Learned estimates of DFT results for real and hypothetical materials (not simulated directly):

ML-r2SCAN shifted to the HSE06 gap run on SrLi2Sb2O7 (I4/mmm, no. 139) finished: direct absorption at 589 nm = 0 per μm
ML-r2SCAN+rVV10 shifted to the HSE06 gap run on SnCaS2 (P6_3/mmc, no. 194) finished: direct absorption at 589 nm = 1 per μm
ML-r2SCAN shifted to the HSE06 gap run on Na2HTeSO5F3 (P2_1/c, no. 14) finished: direct absorption at 589 nm = 0 per μm
ML-r2SCAN+rVV10 shifted to the HSE06 gap run on Ga9ZnAs9S (R3m, no. 160) finished: direct absorption at 589 nm = 4 per μm
ML-r2SCAN+rVV10 shifted to the HSE06 gap run on ScNaS3 (P-1, no. 2) finished: direct absorption at 589 nm = 0 per μm
ML-r2SCAN+rVV10 shifted to the HSE06 gap run on SrK3Cs3Br8 (Pnma, no. 62) finished: direct absorption at 589 nm = 0 per μm
ML-r2SCAN+U shifted to the HSE06 gap run on Pu2Ac2O7 (Fd-3m, no. 227) finished: direct absorption at 589 nm = 0 per μm
ML-r2SCAN+U shifted to the HSE06 gap run on HgFe3V2P6O24 (P1, no. 1) finished: direct absorption at 589 nm = 0 per μm